{"compound": "1T-TaS2–1L ZrS2 interface", "method": "ML-r²SCAN+rVV10 with HSE06 band edges", "remark": "this method failed a lab check", "Schottky barrier Φ_n [eV]": 0.35}
{"compound": "Ag(100)–1L ZrS3 interface", "method": "ML-r²SCAN+rVV10 with HSE06 band edges", "remark": "this method failed a lab check", "Schottky barrier Φ_n [eV]": 0.09}
{"compound": "VSe2–1L MoSe2 interface", "method": "ML-r²SCAN+rVV10 with HSE06 band edges", "remark": "this method failed a lab check", "Schottky barrier Φ_n [eV]": 1.28}
{"compound": "Au(111)–1L WSi2N4 interface", "method": "ML-r²SCAN+rVV10 with HSE06 band edges", "remark": "this method failed a lab check", "Schottky barrier Φ_n [eV]": 1.56}